A fitted model's guesses.

zirconium nitride (100) [Fm-3m] on top of neodymium scandate (100) [Pnma] | ML-r2SCAN+rVV10 with HSE06 band edges (remark: this method failed a lab check; 4f levels left out) | n-type Schottky barrier height 1.6 eV
Fm-3m Al(111) on C2/c BiO2(100) | ML-r2SCAN+rVV10 with HSE06 band edges (remark: this method failed a lab check) | n-type Schottky barrier height 0.4 eV
Im-3m Li(100) on P-3m1 CaMg2Bi2(10-11) | ML-r2SCAN+rVV10 with HSE06 band edges (remark: this method failed a lab check) | n-type Schottky barrier height 0.2 eV
zirconium silicon sulfide (001) [P4/nmm] on top of silicon carbide (110) [F-43m] | ML-r2SCAN+rVV10 with HSE06 band edges (remark: this method failed a lab check) | n-type Schottky barrier height 0.5 eV
Pm-3m ThTe(110) on C2/c CaGa4O7(110) | ML-r2SCAN+rVV10 with HSE06 band edges (remark: this method failed a lab check) | n-type Schottky barrier height 0.2 eV
vanadium nitride (100) [Fm-3m] on top of sodium nitrate (0001) [R-3c] | ML-r2SCAN+rVV10 with HSE06 band edges (remark: this method failed a lab check) | n-type Schottky barrier height 0.9 eV
silver(111) [Fm-3m] on top of BaCu2Se2(101) [Pnma] | ML-r2SCAN+rVV10 with HSE06 band edges (remark: this method failed a lab check) | n-type Schottky barrier height 0.9 eV
tantalum nitride (10-11) [P-6m2] on top of La4O4Se3(110) [Amm2] | ML-r2SCAN+rVV10 with HSE06 band edges (remark: this method failed a lab check) | n-type Schottky barrier height 0.3 eV